| Compound | Symmetry | Case | Method | Remark | Result |
|---|---|---|---|---|---|
| NaBaZrF7 | Pnma | Na and Zr on each other's sites, charge: 0 | ML-r2SCAN meta-GGA | - | antisite pair formation energy (nearby sites) 1.61 eV |
| TlMg7Be8S16 | P-4 | - | ML-r2SCAN meta-GGA | without LO-TO splitting | highest-frequency Γ mode without LO–TO splitting 565 cm^-1 |